Estimates for ideal, clean interfaces

With surrogate r2SCAN+rVV10, we obtain for hcp Er(0001) grown on orthorhombic CsS(010) (remark: this method failed a lab check: work of separation) an interfacial work of separation of 1.69 J/m^2.
Calculations on tetragonal BaSrTi2O6(110) [perovskite (100)] grown on cubic Rb3AuO(100) with surrogate r2SCAN+rVV10 yield an interfacial work of separation of 0.81 J/m^2.
With surrogate r2SCAN+rVV10, we obtain for tetragonal MoO2(001) grown on rhombohedral BaSnF6(01-12) (remark: this method failed a lab check: work of separation) an interfacial work of separation of 0.85 J/m^2.
With surrogate r2SCAN+rVV10, we obtain for I4/mcm Mo2B(211) on P3121 Te(10-10) (remark: this method failed a lab check: work of separation) an interfacial work of separation of 2.43 J/m^2.
Calculations on TiN(001) on a NiSi(210) substrate with surrogate r2SCAN+rVV10 (remark: this method has passed no lab check, and failed one on pairs that react) yield an interfacial work of separation of 1.86 J/m^2.
With surrogate r2SCAN+rVV10, we obtain for B20 PdGa(110) grown on monoclinic As2S3(010) (remark: this method failed a lab check: work of separation) an interfacial work of separation of 0.77 J/m^2.
With surrogate r2SCAN+rVV10, we obtain for CuPd(110) on a WO3(−101) substrate (remark: this method failed a lab check: a work of adhesion's change between two substrates) an interfacial work of separation of 0.7 J/m^2.
Calculations on P213 CoSi(100) on P63/mmc NbSe2(0001) with surrogate r2SCAN+rVV10 yield an interfacial work of separation of 1.35 J/m^2.
With surrogate r2SCAN+rVV10, we obtain for hexagonal CdSe(10-10) grown on orthorhombic Te2SO7(010) an interfacial work of separation of 0.16 J/m^2.
Calculations on half-Heusler TaRuSb(110) grown on monoclinic HfSe3(001) with surrogate r2SCAN+rVV10 yield an interfacial work of separation of 1.43 J/m^2.
Calculations on hexagonal Ti2InN(0001) grown on orthorhombic PdGe(011) with surrogate r2SCAN+rVV10 yield an interfacial work of separation of 3.52 J/m^2.
With surrogate r2SCAN+rVV10, we obtain for β-Mo2N(101) grown on columbite MgNb2O6(100) (remark: this method failed a lab check: work of separation) an interfacial work of separation of 1.99 J/m^2.